Machine-learning estimates, not calculations

4H-silicon carbide, C-Zn pair (C_Si–Zn_Si) / surrogate HSE06 / binding energy of the complex (neutral pair from neutral constituents, isolated defects minus complex): 0.36 eV
cubic diamond (carbon), Ti substitutional next to a vanadium substitutional / ML-HSE06 / binding energy of the complex ((Ti_C-vanadium_C)^{2-} formed from Ti_C^{-} + vanadium_C^{-}, isolated defects minus complex): 0.32 eV
diamond cubic silicon (Fd-3m, no. 227), I-Sn pair (I_Si–Sn_Si) / ML-predicted HSE06 / binding energy of the complex (EF at the CBM, isolated defects minus complex): 0.2 eV
monoclinic hafnium oxide, Ag-O pair (Ag_Hf–O_i) / ML-HSE06 / binding energy of the complex (EF at midgap, isolated defects minus complex): -0.11 eV
rhombohedral LaAlO3 (R-3c), In on La's site next to Si on Al's site / estimated HSE06 / binding energy of the complex (neutral pair from neutral constituents, isolated defects minus complex): 0.1 eV
alpha-gallium nitride, Ag-Sc pair (Ag_Ga–Sc_Ga) / surrogate HSE06 / binding energy of the complex ((Ag_Ga-Sc_Ga)^{+} formed from Ag_Ga^{+} + Sc_Ga^{0}, isolated defects minus complex): 0.01 eV
hexagonal boron nitride, As-Be pair (As_N–Be_i) / ML-estimated HSE06 / binding energy of the complex (neutral pair from neutral constituents, isolated defects minus complex): 0.95 eV
w-aluminum nitride, As-Zn pair (As_N–Zn_Al) / surrogate HSE06 / binding energy of the complex ((As_N-Zn_Al)^{+} formed from As_N^{+} + Zn_Al^{0}, isolated defects minus complex): 1.8 eV
cubic boron arsenide (F-43m, no. 216), Cl-Cu pair (Cl_i–Cu_i) / estimated HSE06 / binding energy of the complex ((Cl_i-Cu_i)^{2+} formed from Cl_i^{+} + Cu_i^{+}, isolated defects minus complex): 0.05 eV
alpha-Al2O3 (R-3c), Li on Al's site next to Li on Al's site / ML-predicted HSE06 / binding energy of the complex ((Li_Al-Li_Al)^{-} formed from Li_Al^{-} + Li_Al^{0}, isolated defects minus complex): 1.09 eV
quartz (silica) (P3_221, no. 154), Mg-O pair (Mg_Si–O_i) / surrogate HSE06 / binding energy of the complex ((Mg_Si-O_i)^{+} formed from Mg_Si^{+} + O_i^{0}, isolated defects minus complex): 2.7 eV
hexagonal lanthanum oxide (P-3m1, no. 164), Be-Te pair (Be_La–Te_O) / ML-estimated HSE06 / binding energy of the complex (neutral pair from neutral constituents, isolated defects minus complex): 2.5 eV
zinc blende SiGe (F-43m, no. 216), Sc-H pair (Sc_Ge–H_i), alloy in an ordered configuration / ML-predicted HSE06 / binding energy of the complex ((Sc_Ge-H_i)^{0} formed from Sc_Ge^{-} + H_i^{+}, isolated defects minus complex): 0.9 eV
β-gallium oxide (C2/m, no. 12), La-N pair (La_Ga–N_i) / ML-predicted HSE06 / binding energy of the complex ((La_Ga-N_i)^{0} formed from La_Ga^{0} + N_i^{0}, isolated defects minus complex): 0.14 eV
monoclinic zirconia, C-vacancy pair (C_Zr–V_O) / ML-HSE06 / binding energy of the complex (neutral pair from neutral constituents, isolated defects minus complex): 1.8 eV
rutile SnO2 (P42/mnm), Fe on Sn's site next to Sc on Sn's site / estimated HSE06 / binding energy of the complex ((Fe_Sn-Sc_Sn)^{-} formed from Fe_Sn^{0} + Sc_Sn^{-}, isolated defects minus complex): 0.16 eV
bixbyite indium oxide (Ia-3, no. 206), Ge-Cu pair (Ge_In–Cu_i) / ML-predicted HSE06 / binding energy of the complex (neutral pair from neutral constituents, isolated defects minus complex): -0.02 eV
anatase titanium dioxide (I4_1/amd, no. 141), Al-Cl pair (Al_Ti–Cl_i) / ML-HSE06 / binding energy of the complex ((Al_Ti-Cl_i)^{+} formed from Al_Ti^{0} + Cl_i^{+}, isolated defects minus complex): 0.55 eV
zinc-blende GaAs (F-43m), Se on As's site next to a vacancy of Ga / surrogate HSE06 / binding energy of the complex ((Se_As-V_Ga)^{0} formed from Se_As^{+} + V_Ga^{-}, isolated defects minus complex): 0.93 eV
2H-molybdenum disulfide, Mn-W pair (Mn_Mo–W_Mo) / ML-HSE06 / binding energy of the complex ((Mn_Mo-W_Mo)^{+} formed from Mn_Mo^{+} + W_Mo^{0}, isolated defects minus complex): -0.2 eV